{"formula": "Sr3Zn7Ga4", "sg": "Immm", "xc": "ML-r2SCAN", "resistivity ρ at 300 K [micro-ohm cm]": 37.0}
{"formula": "Mg14Al7FeCu7Au5", "sg": "F-43m", "xc": "ML-r2SCAN", "resistivity ρ at 300 K [micro-ohm cm]": 18.0}
{"formula": "Tb4HfAl15", "sg": "R-3m", "xc": "ML-r2SCAN", "resistivity ρ at 300 K [micro-ohm cm]": 18.8}
{"formula": "Sr2Zn9OsPd3", "sg": "P1", "xc": "ML-PBEsol + spin-orbit coupling", "resistivity ρ at 300 K [micro-ohm cm]": 49}
{"formula": "Zn6Ga5", "sg": "Ibam", "xc": "ML-r2SCAN", "resistivity ρ at 300 K [micro-ohm cm]": 15.4}
{"formula": "PdPO2", "sg": "R-3m", "xc": "ML-PBEsol", "resistivity ρ at 300 K [micro-ohm cm]": 12.1}
{"formula": "PrZn2B2", "sg": "I4/mmm", "xc": "ML-r2SCAN", "resistivity ρ at 300 K [micro-ohm cm]": 15.7}
{"formula": "Y6Ga9Fe3Si5", "sg": "Pm", "xc": "ML-r2SCAN", "resistivity ρ at 300 K [micro-ohm cm]": 100}